Machine-learning estimates, not calculations

With surrogate r2SCAN+rVV10, we obtain for the B6P(01-12) [R-3m]/CaPdF6(01-12) [R-3] interface a work of separation per unit area of 5.3 J/m².

Calculations on the GaAs(111)A [F-43m]/CaI2(0001) [P-3m1] interface with surrogate r2SCAN+rVV10 yield a work of separation per unit area of 0.22 J/m².

With surrogate r2SCAN+rVV10, we obtain for the Hf3Ge2(110) [P4/mbm]/La(111) [Fm-3m] interface a work of separation per unit area of 3.13 J/m².

With surrogate r2SCAN+rVV10, we obtain for the WN(10-10) [P-6m2]/PtGe(101) [Pnma] interface a work of separation per unit area of 1.11 J/m².

Calculations on the La2O2Te(102) [I4/mmm]/CaZn2As2(10-11) [P-3m1] interface with surrogate r2SCAN+rVV10 yield a work of separation per unit area of 0.6 J/m².

With surrogate r2SCAN+rVV10, we obtain for the WS2(0001) [P63/mmc]/Rb2Se(111) [Fm-3m] interface a work of separation per unit area of 0.25 J/m².

Calculations on I41/amd YSi2(001) on Pm-3m FeCo(110) with surrogate r2SCAN+rVV10 yield a work of separation per unit area of 3.5 J/m².

Calculations on the HfGe2(001) [Cmcm]/Ti2O(10-10) [P-3m1] interface with surrogate r2SCAN+rVV10 yield a work of separation per unit area of 3.78 J/m².

With surrogate r2SCAN+rVV10, we obtain for the CrB4(100) [Pnnm]/AlAs(100) [F-43m] interface (remark: this method failed a lab check: work of separation) a work of separation per unit area of 3.48 J/m².

Calculations on the Ge(111) [Fd-3m]/BaNiF6(11-20) [R-3m] interface with surrogate r2SCAN+rVV10 yield a work of separation per unit area of 1.76 J/m².

Calculations on the YB2(10-11) [P6/mmm]/NiB(110) [Cmcm] interface with surrogate r2SCAN+rVV10 yield a work of separation per unit area of 3.19 J/m².

With surrogate r2SCAN+rVV10, we obtain for Fm-3m ThN(111) on Fm-3m SrS(100) (remark: this method failed a lab check: work of separation) a work of separation per unit area of 0.7 J/m².

Calculations on the PdCu3(100) [Pm-3m]/RbCl(100) [Fm-3m] interface with surrogate r2SCAN+rVV10 (remark: this method failed a lab check: work of separation) yield a work of separation per unit area of 0.44 J/m².

Calculations on the SnSe2(0001) [P-3m1]/Ag3PS4(010) [Pmn21] interface with surrogate r2SCAN+rVV10 yield a work of separation per unit area of 0.28 J/m².

With surrogate r2SCAN+rVV10, we obtain for Zr(0001) deposited on Ta-terminated TaB2(0001) (remark: this method has passed no lab check, and failed one on pairs that react) an interface separation energy of 4.78 J/m².

Calculations on P4/nmm SnO(001) on Cmcm InPO4(011) with surrogate r2SCAN+rVV10 yield a work of separation per unit area of 0.62 J/m².

Calculations on the Pt(111) [Fm-3m]/SrAgP(0001) [P63/mmc] interface with surrogate r2SCAN+rVV10 (remark: this method failed a lab check: work of separation) yield a work of separation per unit area of 2.91 J/m².

With surrogate r2SCAN+rVV10, we obtain for the Ta3B2(100) [P4/mbm]/ZrSe3(001) [P21/m] interface (remark: this method failed a lab check: work of separation) a work of separation per unit area of 2.16 J/m².

With surrogate r2SCAN+rVV10, we obtain for the HfTe2(0001) [P-3m1]/YOF(0001) [R-3m] interface (remark: this method failed a lab check: work of separation) a work of separation per unit area of 0.38 J/m².

Calculations on Fm-3m Ar(111) on Pbcn AlTaO4(010) with surrogate r2SCAN+rVV10 yield a work of separation per unit area of 0.19 J/m².

Calculations on Pbcn FeAl3Si2(001) on Im-3 IrAs3(100) with surrogate r2SCAN+rVV10 (remark: this method failed a lab check: work of separation) yield a work of separation per unit area of 2.34 J/m².

With surrogate r2SCAN+rVV10, we obtain for I-43d Cu15Si4(100) on I41md TaP(001) a work of separation per unit area of 4.24 J/m².

With surrogate r2SCAN+rVV10, we obtain for the MoSi2(001) [I4/mmm]/Li3Sb(100) [Fm-3m] interface (remark: this method failed a lab check: work of separation) a work of separation per unit area of 1.59 J/m².

Calculations on the Pd(100) [Fm-3m]/Nb(100) [Im-3m] interface with surrogate r2SCAN+rVV10 yield a work of separation per unit area of 4.67 J/m².

With surrogate r2SCAN+rVV10, we obtain for the RuB2(110) [Pmmn]/Pd7Se4(110) [P21212] interface a work of separation per unit area of 2.74 J/m².

With surrogate r2SCAN+rVV10, we obtain for the VRh3(100) [Pm-3m]/CuGaO2(01-12) [R-3m] interface (remark: this method failed a lab check: work of separation) a work of separation per unit area of 2.24 J/m².

With surrogate r2SCAN+rVV10, we obtain for the LiF(100) [Fm-3m]/IrP3(100) [Im-3] interface a work of separation per unit area of 0.27 J/m².

With surrogate r2SCAN+rVV10, we obtain for the ZrSi(001) [Cmcm]/Nb3B4(001) [Immm] interface a work of separation per unit area of 3.36 J/m².

Calculations on CuZn(110) deposited on VB(111) with surrogate r2SCAN+rVV10 (remark: this method has passed no lab check, and failed one on pairs that react) yield an interface separation energy of 3.41 J/m².

Calculations on the Zr3Al3C5(0001) [P63/mmc]/Bi(0001) [R-3m] interface with surrogate r2SCAN+rVV10 yield a work of separation per unit area of 1.05 J/m².

Calculations on the Ni3Sn4(001) [C2/m]/CdTe(100) [F-43m] interface with surrogate r2SCAN+rVV10 (remark: this method failed a lab check: work of separation) yield a work of separation per unit area of 0.65 J/m².

Calculations on the Pd(111) [Fm-3m]/Mo2C(101) [Pbcn] interface with surrogate r2SCAN+rVV10 yield a work of separation per unit area of 4.13 J/m².